Rough figures, taken from calculations and perturbed at random

Task: estimate the approximate HSE06 result for a nearest-neighbor pair of a Nb atom occupying a Hf site and a La atom occupying a Hf site in monoclinic HfO2 (remark: the host may rearrange around La_Hf(+1)).
Answer: binding energy (positive if they attract) (La_Hf(+1) + Nb_Hf(+1) → La_Hf–Nb_Hf(+2)) -0.15 eV